| Crystal | Functional | Remark | n-type Schottky barrier height [eV] |
|---|---|---|---|
| Pb (111)/ML PtTe2 junction | ML-r2SCAN+rVV10 with HSE06 band edges | this method failed a lab check | 0.62 |
| VTe2/ML MoSSe (Se side down) junction | ML-r2SCAN+rVV10 with HSE06 band edges | this method failed a lab check | 1.19 |
| Ru (10-10)/ML PtTe2 junction | ML-r2SCAN+rVV10 with HSE06 band edges | this method failed a lab check | 1.10 |
| W (111)/ML α-In2Se3 (tetrahedral In down) junction | ML-r2SCAN+rVV10 with HSE06 band edges | this method failed a lab check | 0.38 |
| monolayer α-In2Se3 (tetrahedral In down) on HfTe2 | ML-r2SCAN+rVV10 with HSE06 band edges | this method failed a lab check | 0.91 |
| Mo (110)/ML HfSe2 junction | ML-r2SCAN+rVV10 with HSE06 band edges | this method failed a lab check | 0.22 |
| TaN (100)/ML MoSi2N4 junction | ML-r2SCAN+rVV10 with HSE06 band edges | this method failed a lab check | -0.15 |
| Sn (101)/ML BiOI junction | ML-r2SCAN+rVV10 with HSE06 band edges | this method failed a lab check | -0.37 |
| TaN (110)/ML WSe2 junction | ML-r2SCAN+rVV10 with HSE06 band edges | this method failed a lab check | 0.54 |
| Mg (0001)/ML PdS2 junction | ML-r2SCAN+rVV10 with HSE06 band edges | this method failed a lab check | 0.75 |
| HfN (100)/ML Bi2Se3 junction | ML-r2SCAN+rVV10 with HSE06 band edges | this method failed a lab check | -0.88 |
| monolayer ZrSe2 on W(110) | ML-r2SCAN+rVV10 with HSE06 band edges | this method failed a lab check | 0.37 |
| ZrN (100)/ML antimonene junction | ML-r2SCAN+rVV10 with HSE06 band edges | this method failed a lab check | 0.52 |
| ZrC (100)/ML Bi2Se3 junction | ML-r2SCAN+rVV10 with HSE06 band edges | this method failed a lab check | -0.85 |
| In (001)/ML GaTe junction | ML-r2SCAN+rVV10 with HSE06 band edges | this method failed a lab check | 0.51 |
| Ag (110)/ML HfS2 junction | ML-r2SCAN+rVV10 with HSE06 band edges | this method failed a lab check | 0.23 |
| monolayer HfSe2 on Zr(0001) | ML-r2SCAN+rVV10 with HSE06 band edges | this method failed a lab check | 0.23 |
| monolayer arsenene on Au(110) | ML-r2SCAN+rVV10 with HSE06 band edges | this method failed a lab check | 0.65 |
| NiSi2 (110)/ML MoS2 junction | ML-r2SCAN+rVV10 with HSE06 band edges | this method failed a lab check | 0.73 |
| monolayer WS2 on Ru(11-20) | ML-r2SCAN+rVV10 with HSE06 band edges | this method failed a lab check | 0.93 |
| monolayer PdS2 on Ni(111) | ML-r2SCAN+rVV10 with HSE06 band edges | this method failed a lab check | 0.78 |
| CoSi2 (111)/ML WSSe (Se side down) junction | ML-r2SCAN+rVV10 with HSE06 band edges | this method failed a lab check | 1.68 |
| Ta2Se/ML ZrS2 junction | ML-r2SCAN+rVV10 with HSE06 band edges | this method failed a lab check | 0.26 |
| monolayer ZrSe2 on Nb2CS2 | ML-r2SCAN+rVV10 with HSE06 band edges | this method failed a lab check | 0.74 |
| TaS2/ML GeS junction | ML-r2SCAN+rVV10 with HSE06 band edges | this method failed a lab check | 2.23 |
| Co (0001)/ML α-In2Se3 (octahedral In down) junction | ML-r2SCAN+rVV10 with HSE06 band edges | this method failed a lab check | -0.31 |
| ZrSiSe/ML SnSe junction | ML-r2SCAN+rVV10 with HSE06 band edges | this method failed a lab check | 1.40 |
| Cd (10-10)/ML PtTe2 junction | ML-r2SCAN+rVV10 with HSE06 band edges | this method failed a lab check | 0.66 |
| NiSi2 (111)/ML arsenene junction | ML-r2SCAN+rVV10 with HSE06 band edges | this method failed a lab check | 0.75 |
| W (100)/ML α-In2Se3 (octahedral In down) junction | ML-r2SCAN+rVV10 with HSE06 band edges | this method failed a lab check | 0.07 |
| Co (0001)/ML HfS2 junction | ML-r2SCAN+rVV10 with HSE06 band edges | this method failed a lab check | 0.30 |
| Ti2CCl2/ML WSSe (S side down) junction | ML-r2SCAN+rVV10 with HSE06 band edges | this method failed a lab check | 0.72 |